Predictions of a model fitted to DFT for real and hypothetical materials:

With ML-r2SCAN+rVV10, we obtain for Al(001) on LiYF4(112) (scheelite structure) (remark: this method failed a lab check) an interfacial cleavage energy of 0.33 J/m2.
Calculations on the lead (001)/tantalum carbide (001) (rock salt structure) interface with ML-r2SCAN+rVV10 (remark: this method failed a lab check) yield an interfacial cleavage energy of 0.95 J/m2.
Calculations on the niobium (110)/bismuth oxide (−101) (bismite structure) interface with ML-r2SCAN+rVV10 (remark: this method failed a lab check) yield an interfacial cleavage energy of 3.09 J/m2.
Calculations on Pb(001) on SrMoO3(110) (cubic perovskite structure) with ML-r2SCAN+rVV10 (remark: this method failed a lab check) yield an interfacial cleavage energy of 0.73 J/m2.
Calculations on the silver (001)/tantalum carbide (110) (rock salt structure) interface with ML-r2SCAN+rVV10 (remark: this method failed a lab check) yield an interfacial cleavage energy of 2.54 J/m2.
Calculations on Pd(001) on LiNbO3(11−20) (lithium niobate structure) with ML-r2SCAN+rVV10 (remark: this method failed a lab check) yield an interfacial cleavage energy of 1.13 J/m2.
With ML-r2SCAN+rVV10, we obtain for the copper (111)/Ti-terminated Ti2AlC (0001) (211 MAX structure) interface (remark: this method failed a lab check) an interfacial cleavage energy of 4.30 J/m2.
Calculations on the aluminum (001)/lithium phosphate (110) (lithiophosphate structure) interface with ML-r2SCAN+rVV10 (remark: this method failed a lab check) yield an interfacial cleavage energy of 0.36 J/m2.
With ML-r2SCAN+rVV10, we obtain for the cadmium (0001)/cobalt monosilicide (001) (FeSi structure) interface (remark: this method failed a lab check) an interfacial cleavage energy of 1.69 J/m2.
With ML-r2SCAN+rVV10, we obtain for Ag(111) on Nb-ended Nb2AlC(0001) (211 MAX structure) (remark: this method failed a lab check) an interfacial cleavage energy of 3.32 J/m2.
With ML-r2SCAN+rVV10, we obtain for the nickel (111)/ruthenium monosilicide (110) (caesium chloride structure) interface (remark: this method failed a lab check) an interfacial cleavage energy of 4.22 J/m2.
Calculations on Ta(110) on LiNbO3(11−20) (lithium niobate structure) with ML-r2SCAN+rVV10 (remark: this method failed a lab check) yield an interfacial cleavage energy of 2.73 J/m2.
Calculations on the rhodium (001)/tantalum disilicide (0001) (C40 structure) interface with ML-r2SCAN+rVV10 (remark: this method failed a lab check) yield an interfacial cleavage energy of 5.76 J/m2.
With ML-r2SCAN+rVV10, we obtain for the tantalum (110)/lead tungstate (001) (scheelite structure) interface (remark: this method failed a lab check) an interfacial cleavage energy of 2.03 J/m2.
Calculations on the bismuth (0001)/zinc metatitanate (10−14) (ilmenite structure) interface with ML-r2SCAN+rVV10 (remark: this method failed a lab check) yield an interfacial cleavage energy of 0.37 J/m2.
With ML-r2SCAN+rVV10, we obtain for the scandium trialuminide (111)/ditungsten carbide (111) (ζ-Fe2N structure) interface (remark: this method failed a lab check) an interfacial cleavage energy of 3.12 J/m2.
Calculations on the iridium (001)/Mo-terminated dimolybdenum boride (001) (CuAl2 structure) interface with ML-r2SCAN+rVV10 (remark: this method failed a lab check) yield an interfacial cleavage energy of 6.39 J/m2.
Calculations on the yttrium (0001)/Hf-terminated strontium hafnate (101) (orthorhombic perovskite structure) interface with ML-r2SCAN+rVV10 (remark: this method failed a lab check) yield an interfacial cleavage energy of 1.88 J/m2.
With ML-r2SCAN+rVV10, we obtain for the CuZn (110)/Re-terminated rhenium diboride (0001) (rhenium diboride structure) interface (remark: this method failed a lab check) an interfacial cleavage energy of 3.89 J/m2.
With ML-r2SCAN+rVV10, we obtain for the vanadium (110)/ditantalum silicide (112) (CuAl2 structure) interface (remark: this method failed a lab check) an interfacial cleavage energy of 4.68 J/m2.
Calculations on the beryllium (0001)/magnesium titanate (10−14) (ilmenite structure) interface with ML-r2SCAN+rVV10 (remark: this method failed a lab check) yield an interfacial cleavage energy of 0.97 J/m2.
Calculations on TiN(001) on WSi2(101) (molybdenum disilicide structure) with ML-r2SCAN+rVV10 (remark: this method failed a lab check) yield an interfacial cleavage energy of 1.81 J/m2.
Calculations on the iridium (111)/palladium silicide (0001) (Fe2P structure) interface with ML-r2SCAN+rVV10 (remark: this method failed a lab check) yield an interfacial cleavage energy of 3.63 J/m2.
Calculations on the CuZn (110)/scandium phosphate (100) (zircon structure) interface with ML-r2SCAN+rVV10 (remark: this method failed a lab check) yield an interfacial cleavage energy of 0.55 J/m2.
With ML-r2SCAN+rVV10, we obtain for the lead (001)/WSi-terminated pentatungsten trisilicide (110) (W5Si3 structure) interface (remark: this method failed a lab check) an interfacial cleavage energy of 1.99 J/m2.
Calculations on the molybdenum (110)/Pt-terminated PtCoO2 (0001) (delafossite structure) interface with ML-r2SCAN+rVV10 (remark: this method failed a lab check) yield an interfacial cleavage energy of 6.32 J/m2.
Calculations on NiAl(110) on NbSi2(0001) (C40 structure) with ML-r2SCAN+rVV10 (remark: this method failed a lab check) yield an interfacial cleavage energy of 3.59 J/m2.
With ML-r2SCAN+rVV10, we obtain for the beryllium (0001)/dimolybdenum carbide (101) (ζ-Fe2N structure) interface (remark: this method failed a lab check) an interfacial cleavage energy of 3.51 J/m2.
Calculations on the tungsten (110)/rhenium diboride (11−20) (rhenium diboride structure) interface with ML-r2SCAN+rVV10 (remark: this method failed a lab check) yield an interfacial cleavage energy of 5.91 J/m2.
Calculations on Nb(110) on W2C(101) (ζ-Fe2N structure) with ML-r2SCAN+rVV10 (remark: this method failed a lab check) yield an interfacial cleavage energy of 4.81 J/m2.
Calculations on the tungsten (110)/gallium nitride (11−20) (wurtzite structure) interface with ML-r2SCAN+rVV10 (remark: this method failed a lab check) yield an interfacial cleavage energy of 2.91 J/m2.
Calculations on the iron (110)/osmium diboride (110) (ruthenium diboride structure) interface with ML-r2SCAN+rVV10 (remark: this method failed a lab check) yield an interfacial cleavage energy of 4.65 J/m2.